Output of a DFT surrogate for real and hypothetical materials (not first-principles results)

[ML-r2SCAN on a learned potential's paths] NdGaO3 (neodymium gallate) [No. 160], Nd diffusion via vacancies, ion charge: 3, path: the easiest: E_m = 3.63 eV
[ML-r2SCAN+rVV10] amorphous SiZrOx (Si:Zr = 83:17) (remark: a learned potential made the glass): volumetric mass density = 2.64 g/cm3
[ML-HSE] amorphous Sc0.39Si0.36Ta0.25Ox (remark: a learned potential made the glass): predicted bandgap with tail states = 5.18 eV
[ML-r2SCAN+rVV10] amorphous Al0.52Si0.41W0.07Ox (remark: a learned potential made the glass): formation energy per atom (E_form) = -2.99 eV per atom
[ML-r²SCAN] LaMgNiSi2 [No. 129]: K_0 = 93 GPa
[ML-r²SCAN] AgCo3Fe2NbSi [No. 160]: K_0 = 176 GPa
[ML-r²SCAN] Al2FeGa2Hf4 [No. 44]: formation energy per atom = -0.43 eV per atom
[ML-r²SCAN] crystalline NbWC2 on amorphous HfO2 (remark: a learned potential made the glass; this method failed a lab check): effective work function of the metal on the dielectric = 4.17 eV
[ML-HSE06+SOC] Al0.8125Ga0.1875As/AlAs0.5625P0.4375 on GaAs(001) (remark: this method failed a lab check): valence band offset (Al0.8125Ga0.1875As relative to AlAs0.5625P0.4375) = 0.27 eV
[ML-r²SCAN] Bi3Pd18Pt3Rh13Ti6 [No. 160]: ρ(300 K) = 41.1 uOhm cm
[ML-r²SCAN] Al2Ir4Sb2Sc5V [No. 2]: G = 64 GPa
[ML-r2SCAN+rVV10 with HSE06 band edges] SnO(001) covered by Zn(0001): electron barrier height = -0.27 eV
[ML-r²SCAN] K3ZrSc3Se6S2 [Cmc21]: low-frequency dielectric constant = 18.9
[ML-HSEsol] Fe2GaIn9Se12 [No. 8]: predicted bandgap energy = 1.25 eV
[ML-r2SCAN+rVV10 with HSE06 band edges] monolayer GeSe on CoSi2(110) (remark: this method failed a lab check): electron barrier height = 1.11 eV
[ML-r²SCAN] amorphous silicon yttrium titanium oxynitride (Si0.78Y0.19Ti0.03O1.531N0.249) (remark: a learned potential made the glass): predicted bandgap with tail states = 3.14 eV